Learned estimates of DFT results for known or invented materials (not calculations)

ML-r²SCAN gives trigonal Al4Ga4FeRuRh6 (P3m1, No. 156) a formation energy per atom of -0.8 eV atom⁻¹.
ML-r²SCAN predicts that monoclinic BaRh2Si9 (C2/c, No. 15) has a bulk elastic modulus of 120 GPa.
ML-HSE gives erbium titanate pyrochlore a high-frequency dielectric constant of 4.9.
ML-r²SCAN predicts that Ta3Nb on amorphous Al2O3 with 7 O/nm² between them (remark: a learned potential made the glass; this method failed a lab check) has an effective work function of 4.2 eV.
ML-r2SCAN+rVV10 with HSE06 band edges gives P63/mmc InGaO3(11-20) on Pn-3m Cu2O(110) a VBO (InGaO3 − Cu2O) of -2.2 eV.
ML-r²SCAN gives amorphous Si54Al38Mg8 oxide (remark: a learned potential made the glass) an estimated E_g including tail states of 4.5 eV.
ML-r²SCAN predicts that cubic Li3ErAl2Mo3Se12 (I-43m, No. 217) has a bulk elastic modulus of 46 GPa.
ML-GGA-PBEsol gives cubic Nb3Fe8Ge5 (Pm-3m, No. 221) a ρ(300 K) of 69 μΩ cm.
ML-r²SCAN predicts that Si(111) covered by HfPd3, with Be segregation has an interface energy E_int of 0.8 J m⁻².
ML-r²SCAN gives tetragonal MgSiSb2 (I-42d, No. 122) a static dielectric constant κ of 13.
ML-r²SCAN predicts that Vac_{N} (q = 0) in orthorhombic Hf2ZnN (Cmcm, No. 63) (nitrogen-rich environment) has a formation energy E_f of 4.2 eV.
ML-r2SCAN+rVV10 gives P63/mmc AuSn(10-10) on Pnma BiCuS2(001) (remark: this method failed a lab check) an ideal work of separation of 0.7 J m⁻².
ML-r²SCAN gives MoCr2Si (Ama2) a formation energy per atom of -0.2 eV atom⁻¹.
ML-r²SCAN gives InGaP2(001) covered by Re an interface energy E_int of 1.0 J m⁻².
ML-r2SCAN with HSE06 band edges predicts that ScRh3 on Ge(001) (remark: this method failed a lab check) has an n-SBH of 0.5 eV.
ML-HSE gives Cl_{O} in orthorhombic Ca2TiO4 (Pnma, No. 62) (remark: further charges may be stable) a (0/-1) CTL above the VBM of 5.5 eV.
ML-r2SCAN+U+rVV10 predicts that the (001) surface plane of triclinic C4H8Li2O8 (P-1, No. 2) has an ionization potential of 6.4 eV.
ML-r²SCAN predicts that amorphous 65.2MgO-26.1SiO2-7.1Al2O3-1.6Ta2O5 (mol%) (remark: a learned potential made the glass) has a formation energy of -2.9 eV atom⁻¹.
ML-r2SCAN, quasi-harmonic to first order gives orthorhombic Pd3Ge (Cmmm, No. 65) a r²SCAN orientation-averaged coefficient of linear thermal expansion at room temperature of 14 ppm/°C.
ML-r2SCAN with HSE06 band edges predicts that O_{N} in orthorhombic Sr2AsO3N (Pnma, No. 62) (in the growth environment that most promotes this defect) (remark: further charges may be stable) has a defect formation energy at mid-gap of 0.6 eV.
ML-r2SCAN+rVV10 predicts that the dilute limit of La doping in monoclinic bismuth (Bi) (C2/m, No. 12) has an E_sol relative to the pure solute element of -1.8 eV.
ML-r2SCAN+rVV10 predicts that monoclinic Tl2SrPuS4 (P2/m, No. 10) has a hole effective mass m_p* of 0.7 m_0.
ML-HSE06 with spin–orbit coupling gives AlAs0.8125Sb0.1875/In0.0625Ga0.9375As0.0625P0.9375 on GaAs(001) (remark: this method failed a lab check) a VBO (AlAs0.8125Sb0.1875 − In0.0625Ga0.9375As0.0625P0.9375) of 0.1 eV.
ML-HSE gives Vac_{K} in tetragonal K2MgSnS4 (I-42m, No. 121) (remark: further charges may be stable) a (0/-1) CTL above the VBM of 0.6 eV.
ML-r²SCAN predicts that the (100) surface plane of orthorhombic MnPd4 (Cmmm, No. 65) has an E_vac − E_F of 4.7 eV.
an ML model of the study of a defect (r2SCAN+rVV10, against HSE06's band edges, with one trapped carrier's self-interaction removed) gives Co on Al's site in CdAl2Se4 (I-4) (remark: further charges may be stable) an E_f(defect) at E_F = (E_V + E_C)/2 for the most favorable chemical potentials of 0.6 eV.
ML-r2SCAN+rVV10 predicts that the Ta-terminated TaN(10−12) (tungsten carbide type)–Rh(111) interface (remark: this method failed a lab check) has an ideal work of separation of 5.2 J m⁻².
ML-r2SCAN+rVV10 gives the (331) surface of Zn4In2Ag3Sn3 (Fm-3m) an E_vac − E_F of 4.3 eV.
ML-r²SCAN predicts that cubic Ti20V4Cr4GaBi3 (P-43m, No. 215) has a bulk elastic modulus of 111 GPa.
ML-r²SCAN predicts that orthorhombic Mn8Si2B3 (Pmmn, No. 59) has a formation energy per atom of -0.3 eV atom⁻¹.
ML-r2SCAN+U gives trigonal Sc2MnFeB2F13 (P-3m1, No. 164) an electron effective mass m* of 15 m_0.
ML-r²SCAN gives NaBeN (P4/nmm) a shear modulus μ of 53 GPa.